A fitted model's guesses for real and hypothetical materials (not calculations):

largely disordered AlMg on amorphous HfO2 with 2 O/nm² between them was studied in ML-r²SCAN (remark: a learned potential made the glass; this method failed a lab check), where its eWF equals 3.4 eV.